Surrogate-model predictions

ML-estimated DFT-HSE06 gives phosphorus replacing hafnium adjacent to the fluorine interstitial in monoclinic HfO₂ (remark: shallow levels aren't counted) a trap level E_t − E_v (+1/0) of 0.94 eV.